Estimated by a model fitted to DFT

crystal; symmetry; system; theory; remark; result
alpha-Al2O3; R-3c; Lu on Al's site next to Ta on Al's site; ML-predicted HSE06; shallow levels aren't counted; +2/+1 level, VBM-referenced 4.59 eV
monoclinic HfO2; P21/c; hafnium interstitial next to interstitial nitrogen; ML-HSE06; shallow levels aren't counted; position of the 0/-1 level above the VBM 4.62 eV